# Learned estimates of DFT results for real and hypothetical materials (not simulated directly)

| crystal | method | remark | electron barrier from the first layer into the second [eV] |
|---|---|---|---|
| In0.1875Ga0.8125As0.4375Sb0.5625/InAsP (75% P) interface (substrate: InAs(110)) | ML-HSE06+SOC | this method failed a lab check | -0.15 |
| InGaAs (43.75% In)/GaAs interface (substrate: In0.375Al0.625As(001)) | ML-HSE06+SOC | this method failed a lab check | 0.24 |